IWO glass (W:In = 59:41) by ML-r²SCAN+rVV10 (remark: a learned potential made the glass) → formation energy -2.13 eV/atom
Y₁₇.₄W₁₇.₄O₃₉.₁N₂₆.₁ glass by ML-r²SCAN+rVV10 (remark: a learned potential made the glass) → formation energy -2.35 eV/atom
ITZO glass (In:Sn:Zn = 42:35:23) by ML-r²SCAN+rVV10 (remark: a learned potential made the glass) → formation energy -1.73 eV/atom
amorphous Ga52Ti48 oxide by ML-r²SCAN+rVV10 (remark: a learned potential made the glass) → formation energy -2.69 eV/atom
Zr₁₃.₃Si₁₁.₆Al₁₀.₂O₆₅ glass by ML-r²SCAN+rVV10 (remark: a learned potential made the glass) → formation energy -3.27 eV/atom
non-crystalline titanium-indium-germanium-antimony (50 at.% Ti, 28 at.% In, 18 at.% Ge and 4 at.% Sb) by ML-r²SCAN+rVV10 (remark: a learned potential made the glass) → formation energy -0.18 eV/atom
amorphous Si82B12Co6 by ML-r²SCAN (remark: a learned potential made the glass) → formation energy 0.25 eV/atom
Si₃₃.₁Al₅.₄O₃₅.₆N₂₅.₈ glass by ML-r²SCAN+rVV10 (remark: a learned potential made the glass) → formation energy -2.09 eV/atom
silicon-phosphorus-nitrogen-hydrogen glass (19 at.% Si, 26 at.% P, 37 at.% N and 18 at.% H, 1.845 g/cc) by ML-r²SCAN+rVV10 (remark: a learned potential made the glass) → formation energy -0.52 eV/atom
non-crystalline iron-niobium-cobalt-phosphorus (73 at.% Fe, 12 at.% Nb, 3 at.% Co and 12 at.% P) by ML-r²SCAN (remark: a learned potential made the glass) → formation energy -0.04 eV/atom
amorphous Al65Fe35 oxynitride with 87% N by ML-r²SCAN+rVV10 (remark: a learned potential made the glass) → formation energy -1.21 eV/atom
La₁₅.₄Hf₁₂Al₁₀.₂O₆₂.₄ glass by ML-r²SCAN+rVV10 (remark: a learned potential made the glass) → formation energy -3.64 eV/atom
Hf₁₂.₃B₁₂La₅.₈Ti₆.₂O₆₃.₇ glass by ML-r²SCAN+rVV10 (remark: a learned potential made the glass) → formation energy -3.34 eV/atom
Sc₄₄.₆O₃₂.₁N₂₃.₂ glass by ML-r²SCAN+rVV10 (remark: a learned potential made the glass) → formation energy -2.87 eV/atom
Zn₂₉.₅In₈.₉Zr₆.₂O₅₅.₄ glass by ML-r²SCAN+rVV10 (remark: a learned potential made the glass) → formation energy -1.97 eV/atom
amorphous Fe51P25W9Nb15 by ML-r²SCAN (remark: a learned potential made the glass) → formation energy -0.19 eV/atom
Al₂₁.₈Hf₈.₅Zr₆.₇O₆₃ glass by ML-r²SCAN+rVV10 (remark: a learned potential made the glass) → formation energy -3.43 eV/atom
Al₂₀.₈In₁₄.₈La₄.₄O₆₀ glass by ML-r²SCAN+rVV10 (remark: a learned potential made the glass) → formation energy -2.76 eV/atom
Hf₂₈.₃Sr₅.₃Al₁.₈O₆₄.₆ glass by ML-r²SCAN+rVV10 (remark: a learned potential made the glass) → formation energy -3.68 eV/atom
aluminum-selenium glass (5 at.% Al and 95 at.% Se) by ML-r²SCAN+rVV10 (remark: a learned potential made the glass) → formation energy 0.00 eV/atom
amorphous In69Sb26Al5 oxide by ML-r²SCAN+rVV10 (remark: a learned potential made the glass) → formation energy -1.81 eV/atom
Hf₁₃.₉Ti₁₂.₅Al₈.₃O₆₅.₃ glass by ML-r²SCAN+rVV10 (remark: a learned potential made the glass) → formation energy -3.46 eV/atom
amorphous Ni49Si40B11 oxynitride with 43% N by ML-r²SCAN+rVV10 (remark: a learned potential made the glass) → formation energy -1.58 eV/atom
amorphous Si45Hf26Al19Zr10 oxide by ML-r²SCAN+rVV10 (remark: a learned potential made the glass) → formation energy -3.25 eV/atom
amorphous Al41Si40Zr19 oxide by ML-r²SCAN+rVV10 (remark: a learned potential made the glass) → formation energy -3.16 eV/atom
Zr₂₂.₇Ti₈.₇Hf₂O₆₆.₇ glass by ML-r²SCAN+rVV10 (remark: a learned potential made the glass) → formation energy -3.59 eV/atom
scandium-germanium-selenium-sulfur glass (5 at.% Sc, 17 at.% Ge, 49 at.% Se and 29 at.% S) by ML-r²SCAN+rVV10 (remark: a learned potential made the glass) → formation energy -0.19 eV/atom
arsenic-tellurium-sulfur glass (49 at.% As, 19 at.% Te and 32 at.% S) by ML-r²SCAN+rVV10 (remark: a learned potential made the glass) → formation energy 0.03 eV/atom
SiB₀.₁₅₆C₀.₂₅N₀.₁₅₆ glass (2.284 g/cc) by ML-r²SCAN+rVV10 (remark: a learned potential made the glass) → formation energy 0.14 eV/atom
amorphous Zn49B41Ti10 oxide by ML-r²SCAN+rVV10 (remark: a learned potential made the glass) → formation energy -2.22 eV/atom
lead-carbon-oxygen-hydrogen glass (32 at.% Pb, 34 at.% C, 7 at.% O and 27 at.% H, 2.405 g/cc) by ML-r²SCAN+rVV10 (remark: a learned potential made the glass) → formation energy -0.09 eV/atom
Te₂₁.₅Pb₉.₁Ti₅.₈O₆₃.₆ glass by ML-r²SCAN+rVV10 (remark: a learned potential made the glass) → formation energy -1.52 eV/atom